These calculated values have been blurred a little, so none is exact.

Approximate r2SCAN+rVV10 with HSE06 band edges | Ca(OH)2 on WSe2 (remark: this method failed a lab check: barrier for holes) | hole barrier from the lower sheet into the upper | about 0.70 eV
The entry for the antimonene/SnS2 vdW heterojunction (remark: unreliable, as it has next to no gap; this method failed a lab check: barrier for holes) records the approximate r2SCAN+rVV10 with HSE06 band edges hole barrier from the lower sheet into the upper as -2.7 eV.
Using approximate r2SCAN+rVV10 with HSE06 band edges, we find that the hole barrier from the lower sheet into the upper for the HfSSe/W0.25Mo0.75Se2 vdW heterojunction (remark: this method failed a lab check: barrier for holes) is 0.95 eV.
Turning to SnS on GaSe (remark: this method failed a lab check: barrier for holes), the approximate r2SCAN+rVV10 with HSE06 band edges hole barrier from the lower sheet into the upper amounts to -1.2 eV.
The short answer is that the approximate r2SCAN+rVV10 with HSE06 band edges hole barrier from the lower sheet into the upper for the CdCl2/PtTe2 vdW heterojunction (remark: this method failed a lab check: barrier for holes) is 5.0 eV.
Approximate r2SCAN+rVV10 with HSE06 band edges | ZrNBr on BiI3 (remark: this method failed a lab check: barrier for holes) | hole barrier from the lower sheet into the upper | 0.26 eV
Approximate r2SCAN+rVV10 with HSE06 band edges predicts the hole barrier from the lower sheet into the upper for ZrSe2 on MoSeTe (remark: unreliable, as it has next to no gap; this method failed a lab check: barrier for holes) to be about 1.33 eV.
The entry for the GeS/BiOI vdW heterojunction (remark: this method failed a lab check: barrier for holes) records the approximate r2SCAN+rVV10 with HSE06 band edges hole barrier from the lower sheet into the upper as about -1.63 eV.
What does approximate r2SCAN+rVV10 with HSE06 band edges give for the hole barrier from the lower sheet into the upper of the SnSe2/TeO2 vdW heterojunction (remark: this method failed a lab check: barrier for holes)? 0.2 eV.
